LuBe6Al3Sb4Te6Se3 (space group P-1) | an ML model of an optimally tuned hybrid with spin-orbit coupling | estimated band gap: 1.5 eV
B2WCl6 (space group P213, cubic) | ML-HSE06 hybrid DFT | estimated band gap: 3.7 eV
Zr2CuO5 (space group C2/c, monoclinic) | ML-HSE06 hybrid DFT | estimated band gap: 3.6 eV
Sr2MgO2F2 (space group I4/mmm) | ML-HSE06 hybrid DFT | estimated band gap: 4.9 eV
Cs6O5AsBr (space group F-43m, cubic) | ML-HSE06 hybrid DFT | estimated band gap: 2.9 eV
WMo4Mg2Ca2O14 (space group P-1, triclinic) | ML-HSE06 hybrid DFT | estimated band gap: 1.4 eV
KNaH2 (space group P4/nmm) | ML-HSE06 hybrid DFT | estimated band gap: 4.5 eV
Ag3Sn12Bi3SbPd (space group C2/m, monoclinic) | ML-HSE06 hybrid DFT | estimated band gap: 0.0 eV
BiBr2H (space group Immm, orthorhombic) | ML-G0W0 with spin-orbit coupling | estimated band gap: 2.7 eV
Mn5GeSi2 (space group Amm2) | ML-HSE06 hybrid DFT | estimated band gap: 0.0 eV
Na3VO4 (space group Cc) | ML-HSEsol | estimated band gap: 5.5 eV
Zn2Ca3As2Te2 (space group R-3m, rhombohedral) | ML-G0W0 with spin-orbit coupling | estimated band gap: 1.6 eV
Cs4BSbCl12 (space group P4/mmm, tetragonal) | ML-HSE06 hybrid DFT | estimated band gap: 2.0 eV
ZnCd2Se2S (space group Cmc21, orthorhombic) | ML-HSE06 hybrid DFT | estimated band gap: 2.0 eV
Be2Si7Te16 (space group I-42m, tetragonal) | ML-HSE06 hybrid DFT | estimated band gap: 1.5 eV
TlCuF3 (space group Fd-3m) | ML-HSE06 hybrid DFT | estimated band gap: 3.3 eV